Surrogate-model predictions

ML-HSE06 predicts that rhenium substituting for aluminum complexed with germanium substituting for aluminum in α-aluminum oxide has a binding energy (positive if they attract) (Ge_Al(-3) + Re_Al(-2) → Ge_Al–Re_Al(-5)) of -0.34 eV.
surrogate HSE06 gives Lu on Hf's site next to interstitial N in HfO2 (Pca21) (remark: shallow levels aren't counted) a transition level above valence band (+2/+1) of 1.37 eV.
ML-estimated HSE06 gives P on Si's site next to Zn on Si's site in 3C-SiC (F-43m) a binding energy (positive if they attract) (P_Si(+1) + Zn_Si(-1) → P_Si–Zn_Si(0)) of 0.64 eV.